Compound & Symmetry & System & Theory & Ionization potential [eV] \\
\hline
(011) Ba2CO4 surface & #62 & from the bulk band edges & ML-hybrid DFT (HSE06) & 5.4 \\